Estimates, from a fitted model

# ML-estimated dielectric constant; ML-estimated Debye temperature [K]; ML-estimated bulk modulus [GPa]
Rb3Li10Zn6N2Cl19 is 6.8 239 23.1
ZrI4 is 6.9 113 11.1
Be0.1Mg0.9O is 10 912 164
Ti2Ca3O7 (I4/mmm) is 120 615 155
Ba3Nb3O12Y is 43 405 116
FeSc2Te4 is 23 213 44.2
CoAlBi2O6 is 35 333 96
GaCs2Na3O4 is 11 283 46.7
Sr3Lu4O9 (R32) is 19 371 124
Cu0.06Ag0.94In5S8 (Fd-3m) is 13 243 72
ZnTl6Ta2Sr3O18 is 29 318 134
Sr2Eu2ZrGe2O11 is 16 397 113
Al0.3Sc0.7N is 33 826 201
Ca0.53Mn1.47C2O6 is 9 498 103
HoO3Y is 17 449 153
Zn3In2O6 is 10 404 153
NiW0.8Mo0.2O4 (P2/c) is 14 441 173
PdCdNiO4 is 12 350 157
EuAlSiSe4(SeH) is 10 215 33.9
V2ZnBaO7 is 11 333 54
PbSn4Zr9O27 is 33 519 177
GaF is 18 269 29.1
NiGd2V2O9 is 13 422 118
ZrNdTaO6 is 32 443 153
NbFeSr2O6 is 43 480 165
Sn2CuCa2O2F6 is 11 301 51
Fe2Sr3Si4O14 is 9 509 105
Ca2CoMo2O7 is 16 474 138
LaPb1.84Sn0.16Cu3S6.1 is 20 236 54
TiNdSbO6 is 21 455 138
PtIn2O4 is 12 343 187
CaSi2In2O8 is 10 476 118